{"formula": "junction between lead titanate and potassium niobate on SrZr₀.₂₅Ti₀.₇₅O₃(001)", "xc": "an ML model of a dielectric-dependent hybrid+SOC", "remark": "this method failed a lab check", "conduction band offset ΔEc (positive if lower in PbTiO₃) [eV]": -0.47}
{"formula": "junction between CaSn₀.₂₅Ti₀.₇₅O₃ and BaZr₀.₂₅Sn₀.₇₅O₃ on CaSn₀.₂₅Ti₀.₇₅O₃(001)", "xc": "an ML model of a dielectric-dependent hybrid+SOC", "remark": "this method failed a lab check", "valence band offset ΔEv (positive if lower in BaZr₀.₂₅Sn₀.₇₅O₃) [eV]": 0.36}
{"formula": "niobium diboride/6H-SiC(0001) metal-semiconductor junction", "xc": "ML-r2SCAN", "interface energy E_int [J/m²]": 1.38}
{"formula": "rhombohedral VHf₂O₇B₂(011̄2)", "sg": "R3̄c", "xc": "ML-r2SCAN+rVV10", "ionisation energy [eV]": 3.53}
{"formula": "ML bismuth telluride on a cadmium(0001) electrode", "xc": "ML-r2SCAN+rVV10 with HSE06 band edges", "remark": "this method failed a lab check", "φBn [eV]": -0.80}
{"formula": "monoclinic Ca₃K₂Br₈", "sg": "C2/m", "case": "Brᵢ diffusion, ion charge: -1, path: the easiest", "xc": "ML-HSE06 on a learned potential's paths", "activation barrier for hopping [eV]": 0.20}
{"formula": "cubic tantalum (Ta)", "sg": "Im3̄m", "case": "dilute Sc impurity", "xc": "ML-r2SCAN", "enthalpy of solution from the pure element [eV]": 0.85}
{"formula": "orthorhombic CuNa₂GeS₄", "sg": "Pmn2₁", "xc": "ML-HSE06", "predicted band-gap energy [eV]": 0.13}
{"formula": "amorphous Hf55La42Ga3 oxide", "xc": "ML-r2SCAN+rVV10", "remark": "a learned potential made the glass", "ρ [g/cm3]": 7.85}
{"formula": "monoclinic niobium tetraiodide (NbI₄)", "sg": "C2/m", "case": "(101)-oriented surface", "xc": "ML-r2SCAN+rVV10", "ionisation energy [eV]": 5.84}
{"formula": "amorphous ZnAlYOxNy (Zn:Al:Y = 58:23:19, O:N = 46:54)", "xc": "ML-r2SCAN+rVV10", "remark": "a learned potential made the glass", "ρ [g/cm3]": 4.84}
{"formula": "CsCaScF6", "sg": "Imma", "xc": "ML-r2SCAN", "effective mass of a hole (m*h) [m0]": 10.3}
{"formula": "orthorhombic IrY₆N₄(013)", "sg": "Cmcm", "xc": "ML-r2SCAN", "surface energy γ [J/m²]": 1.30}
{"formula": "C10H12N6O4S2", "sg": "P-1", "xc": "ML-r2SCAN+rVV10", "predicted band-gap energy [eV]": 2.99}
{"formula": "rhombohedral CaGeSe₂(213̄4)", "sg": "R3̄m", "case": "from the bulk band edges", "xc": "ML-r2SCAN", "ionisation energy [eV]": 4.42}
{"formula": "cubic Rh₂MnS₄(111)", "sg": "Fd3̄m", "case": "from the bulk band edges", "xc": "ML-r2SCAN", "ionisation energy [eV]": 5.03}
{"formula": "Fm-3m HoTe(100) on R-3m YOF(0001)", "xc": "ML-r2SCAN+rVV10", "remark": "this method failed a lab check", "interfacial work of separation [J/m²]": 0.40}
{"formula": "amorphous Ag₀.₈Ge₀.₁Te₀.₁", "xc": "ML-r2SCAN+rVV10", "remark": "a learned potential made the glass", "ρ [g/cm3]": 8.55}
{"formula": "NbMoSeS3", "sg": "Pm", "xc": "ML-r2SCAN+rVV10", "plasma frequency ωp [eV]": 1.89}
{"formula": "amorphous Pb₃₂Se₄₉Si₁₉", "xc": "ML-r2SCAN+rVV10", "remark": "a learned potential made the glass", "ρ [g/cm3]": 5.63}
{"formula": "rhombohedral SnNi₃Te₄", "sg": "R3m", "xc": "ML-r2SCAN+rVV10", "B0 [GPa]": 64}
{"formula": "Pd", "sg": "Fm-3m", "case": "dilute Ru solute", "xc": "ML-r2SCAN", "enthalpy of solution from the pure element [eV]": 0.49}
{"formula": "Ti-doped Ta at 500 K", "xc": "ML-r2SCAN", "Gibbs energy of GB segregation [eV]": -0.41}
{"formula": "junction between Ge₀.₈₇₅Sn₀.₁₂₅ and Si₀.₇₈₁₂₅Ge₀.₁₈₇₅Sn₀.₀₃₁₂₅ on Si₀.₄₃₇₅Ge₀.₅₆₂₅(001)", "xc": "ML-HSE06+SOC", "remark": "this method failed a lab check", "valence band offset ΔEv (positive if lower in Si₀.₇₈₁₂₅Ge₀.₁₈₇₅Sn₀.₀₃₁₂₅) [eV]": 0.89}